Every entry in this file is a machine-learned estimate of what the listed functional would return, not a calculated or measured result. Some random noise has been added.

Result for the Ni-on-Ca substitution as a nearest neighbour of Ru occupying one Ca site in fluorite CaF2, estimated HSE06 level, binding energy (energy released when two neutral defects form a neutral pair): 1.4 eV.
If estimated HSE06 is used for an empty W lattice site next to La substituting for W in monolayer WSe2 (remark: all defects neutral), the resulting pairwise binding energy is 1.10 eV.
Estimated HSE06 predicts the binding energy (drop in energy from two distant neutral defects to one neutral pair) for Se substituting for O adjacent to the Ca-on-Si substitution in Si2N2O to be 2.0 eV.
For a system consisting of the W_Si substitutional defect in the first coordination shell of the Pt_Ge substitutional defect in SiGe, ordered as zinc blende (the real alloy is random), the estimated HSE06 defect-pair binding energy (all species neutral, positive for attraction) is 0.6 eV.
System: zinc-blende GaP with Sb occupying one P site sitting right next to an interstitial Mn atom; functional: estimated HSE06; defect binding energy (pair and separate parts all uncharged, positive means bound): 0.60 eV.
For reference, the estimated HSE06 pair binding energy (energy of the isolated neutral defects minus that of the neutral pair) for the nearest-neighbour pair of one Al atom in place of a host Si atom and a substitutional Te atom in silicon is about 2.33 eV.
For the work of separation (relaxed, with the impurity staying on whichever surface gives the lower energy) for Ru(0001) in contact with fluorite-type SrF2(110) across an interface containing Al at 8.5 atoms per nm² (remark: this method failed a lab check: a work of adhesion's change between two substrates), the estimated r2SCAN+rVV10 value is 0.8 J/m².
As for the interface between Ag(111) and W-ended WC(0001) (tungsten carbide structure) containing 1.4e15 Cl atoms per square centimetre (remark: this method has passed no lab check, and failed one on pairs that react), the relaxed work of separation with estimated r2SCAN+rVV10 comes out at 1.6 J/m2.
Here the interface segregation energy (referenced to the dopant inside the semiconductor, negative if the best interface site attracts it) for an extra Nb atom between lattice sites at the interface of SiGe(001) with an overlayer of ScGe (remark: an idealized interface) is given by estimated r2SCAN as -1.2 eV.
The predicted impurity-modified work of separation for the Pd(111)/ZrO2(210) (polar orthorhombic hafnia structure) boundary decorated with F at 12.9 atoms per nm² (remark: not checked against measurements), using estimated r2SCAN, is 1.1 J/m2.
Note on PtSi(011) (MnP structure) coated with Rh(111), with 1.2e15 atoms/cm² of H at the boundary (remark: not checked against measurements): relaxed work of separation (impurity left on the energetically preferred surface) with estimated r2SCAN is 1.61 J/m2.
Based on estimated r2SCAN, the relaxed separation work for the W(110)-on-Sr-ended SrVO3(001) (cubic perovskite structure) interface carrying N at a coverage of 1/3 ML (remark: not checked against measurements) is estimated at about 0.9 J/m².
